Estimates, from a fitted model

Each compound, then its ML-estimated static dielectric constant
Li₁.₂₄₈Na₁.₈₇₂PO₄ [Pnma], 6.9
Mg2PdBr4Cl2, 5.9
NaYMoTeO8, 11.4
Ba₃C₂S₂O₁₃, 7.8
K₂BaAs₂O₇, 9.1
CsMg2AsSe4, 10.0
NaYbTl₆As₂S₈, 25.6
Ba₆SrRe₂Ge₃Se₂₀, 12.9